Sr2IrTaO6 [C2/m]
functional: ML-r²SCAN
ε_inf: 5.75

MgSnN2 (magnesium tin nitride) [I-42d, No. 122]
functional: ML-r2SCAN and PBEsol+U
ε_inf: 6.25

KZnAsTe3 [P21/m, No. 11]
functional: ML-r2SCAN and r2SCAN+rVV10
ε_inf: 10.8

SbP4O12 [P-1, No. 2]
functional: ML-r²SCAN
ε_inf: 2.77

BaFeRhO6 [P312, No. 149]
functional: ML-r²SCAN
ε_inf: 9.4

Ba3Ga3N5 [P-1]
functional: ML-r²SCAN
ε∞ (r2SCAN): 6.17

Sr3Ca2Ge5N10 [P1, No. 1]
functional: ML-HSE06
ε_inf: 4.72

Hg5Mg7Se12 [I-4, No. 82]
functional: ML-r2SCANh
ε_inf: 5.79